compound, symmetry, method, remark, result
Ti(0001) on Ca-ended CaSnO3(010) (orthorhombic perovskite structure), -, ML-r2SCAN+rVV10 with HSE06 band edges, -, electron barrier -0.02 eV
A15 Nb3Bi, -, ML-PBEsol + spin-orbit coupling, -, phonon-limited resistivity at 300 K 81 μΩ cm
Cs4CaMn4P2F24, Im-3m, ML-r2SCAN+U and HSE06, -, electronic permittivity 2.01
largely disordered NbPt on amorphous Al2O3, -, ML-DFT-r2SCAN, a learned potential made the glass, unrelaxed work of separation 3.03 J/m²